Machine-learning estimates, not calculations

## 3C-silicon carbide, vacancy-assisted diffusion of substitutional Mo on Si sites, q=-1
surrogate r2SCAN results
migration barrier: 4.07 eV

## rutile germanium dioxide, Mo diffusing interstitially, q=+2
estimated HSE06 results
migration barrier: 1.49 eV